{"compound": "SrIrAl4Si2", "space_group": "P4/mmm", "method": "ML-DFT-r2SCAN", "remark": "probably metallic, and in good metals electrons carry most of the heat", "theoretical minimum κL [W/m·K]": 1.03}
{"compound": "WSn3P2", "space_group": "C2/m", "method": "ML-DFT-r2SCAN", "remark": "probably metallic, and in good metals electrons carry most of the heat", "theoretical minimum κL [W/m·K]": 0.553}
{"compound": "Nb4Bi3Co2", "space_group": "P3m1", "method": "ML-DFT-r2SCAN", "remark": "probably metallic, and in good metals electrons carry most of the heat", "theoretical minimum κL [W/m·K]": 0.573}
{"compound": "Cr6Fe11C5", "space_group": "C2/m", "method": "ML-DFT-r2SCAN", "remark": "probably metallic, and in good metals electrons carry most of the heat", "theoretical minimum κL [W/m·K]": 1.59}
{"compound": "YBi2O6", "space_group": "P-31m", "method": "ML-DFT-r2SCAN", "remark": "probably metallic, and in good metals electrons carry most of the heat", "theoretical minimum κL [W/m·K]": 0.95}
{"compound": "La3Nb2Pd2Ge4", "space_group": "R-3m", "method": "ML-DFT-r2SCAN", "remark": "probably metallic, and in good metals electrons carry most of the heat", "theoretical minimum κL [W/m·K]": 0.645}
{"compound": "Sm3ScZn4", "space_group": "Cm", "method": "ML-DFT-r2SCAN", "remark": "probably metallic, and in good metals electrons carry most of the heat", "theoretical minimum κL [W/m·K]": 0.533}
{"compound": "Sn(As2S5)(AsS4)", "space_group": "Cc", "method": "ML-DFT-r2SCAN", "theoretical minimum κL [W/m·K]": 0.390}
{"compound": "GaTa2Al20", "space_group": "Fd-3m", "method": "ML-DFT-r2SCAN", "remark": "probably metallic, and in good metals electrons carry most of the heat", "theoretical minimum κL [W/m·K]": 1.20}
{"compound": "BaB", "space_group": "Pnma", "method": "ML-DFT-r2SCAN", "remark": "probably metallic, and in good metals electrons carry most of the heat", "theoretical minimum κL [W/m·K]": 0.312}
{"compound": "Ti2Co2Ga", "space_group": "Immm", "method": "ML-DFT-r2SCAN", "remark": "probably metallic, and in good metals electrons carry most of the heat", "theoretical minimum κL [W/m·K]": 1.11}
{"compound": "SrCu3Se3", "space_group": "R-3", "method": "ML-r2SCAN+rVV10", "remark": "probably metallic, and in good metals electrons carry most of the heat", "theoretical minimum κL [W/m·K]": 0.552}
{"compound": "Ba2PtPb3", "space_group": "Cm", "method": "ML-DFT-r2SCAN", "remark": "probably metallic, and in good metals electrons carry most of the heat", "theoretical minimum κL [W/m·K]": 0.273}
{"compound": "ScMnGa2Fe2", "space_group": "P3", "method": "ML-DFT-r2SCAN", "remark": "probably metallic, and in good metals electrons carry most of the heat", "theoretical minimum κL [W/m·K]": 0.98}
{"compound": "HfFeCuAu4", "space_group": "P-1", "method": "ML-DFT-r2SCAN", "remark": "probably metallic, and in good metals electrons carry most of the heat", "theoretical minimum κL [W/m·K]": 0.585}
{"compound": "Mn7Fe4CuGe4P4", "space_group": "P-4m2", "method": "ML-DFT-r2SCAN", "remark": "probably metallic, and in good metals electrons carry most of the heat", "theoretical minimum κL [W/m·K]": 1.12}
{"compound": "CaCu2Sn", "space_group": "P6_3/mmc", "method": "ML-DFT-r2SCAN", "remark": "probably metallic, and in good metals electrons carry most of the heat", "theoretical minimum κL [W/m·K]": 0.666}
{"compound": "Pr2Hf3Mg4Zr3Ni19Bi2", "space_group": "R3m", "method": "ML-DFT-r2SCAN", "remark": "probably metallic, and in good metals electrons carry most of the heat", "theoretical minimum κL [W/m·K]": 0.89}
{"compound": "Sc6Cu2Pt", "space_group": "P-31m", "method": "ML-r2SCAN+rVV10", "remark": "probably metallic, and in good metals electrons carry most of the heat", "theoretical minimum κL [W/m·K]": 0.709}
{"compound": "Hg2ZnSe3", "space_group": "Imm2", "method": "ML-r2SCAN+rVV10", "theoretical minimum κL [W/m·K]": 0.394}
{"compound": "Sc4TiN5", "space_group": "I4/mmm", "method": "ML-DFT-r2SCAN", "remark": "probably metallic, and in good metals electrons carry most of the heat", "theoretical minimum κL [W/m·K]": 2.57}
{"compound": "Ti11V13O54", "space_group": "P-1", "method": "ML-r2SCAN+U", "theoretical minimum κL [W/m·K]": 1.37}
{"compound": "Cu6Ag3Sb2TeSe3", "space_group": "P2_1/m", "method": "ML-DFT-r2SCAN", "remark": "probably metallic, and in good metals electrons carry most of the heat", "theoretical minimum κL [W/m·K]": 0.484}
{"compound": "Ru6GeBe5", "space_group": "Immm", "method": "ML-DFT-r2SCAN", "remark": "probably metallic, and in good metals electrons carry most of the heat", "theoretical minimum κL [W/m·K]": 1.57}